These notes report only estimates from a machine-learned model of what the named methods would give, not calculations or measurements. Some random noise has been added.

The surrogate HSE06 prediction for the pairing energy (isolated neutral defects minus neutral pair, positive if bound) of the Br_O substitutional defect and an interstitial Zn atom on neighbouring sites in TiO2 (P42/mnm) is -0.8 eV.
The value we adopt for the surrogate HSE06 pair binding energy (energy of the isolated neutral defects minus that of the neutral pair) of a single W atom replacing Ti and the Li_Sr substitutional defect in adjacent positions in the tetragonal SrTiO3 lattice is about 1.2 eV.
Result for Ga occupying one W site and Zn on the W sublattice on neighbouring sites in WSe2 (P63/mmc), surrogate HSE06 level, neutral-pair binding energy (positive when the pair is more stable than its separate neutral parts): 0.7 eV.
We report the surrogate HSE06 binding energy (energy released when two neutral defects form a neutral pair) for InGaAs2 (P-4m2) with a single C atom replacing As sitting right next to Sb at a site normally held by Ga as about 1.3 eV.
The surrogate HSE06 defect-defect binding energy for Si on the Se sublattice and an empty W lattice site on neighbouring sites in WSe2 (P63/mmc) (remark: all defects neutral) is 1.22 eV.
At the surrogate HSE06 level, the binding energy (separated minus paired, all defects neutral) for one S atom in place of a host O atom directly beside Zn on the Sc sublattice in Sc2O3 is 1.0 eV.
The entry for a defect pair in BN (P63/mmc) with interstitial Al next to Cd on the B sublattice records the surrogate HSE06 neutral-pair binding energy (positive when the pair is more stable than its separate neutral parts) as 8.30 eV.
If you need the pair binding strength (energy by which the neutral pair lies below its separate neutral constituents) for Bi at a site normally held by O and a single Pd interstitial in adjacent positions in the anatase TiO2 lattice, surrogate HSE06 gives 2.5 eV.
